C10H2Cl2O2S2 in P2_1/c, #14 by ML-r2SCAN+rVV10 shifted to the HSE06 gap => long-wavelength birefringence 0.67
Rb2TiBr2Cl4 in I4/mmm, #139 by ML-r2SCAN+rVV10 shifted to the HSE06 gap => long-wavelength birefringence 0.055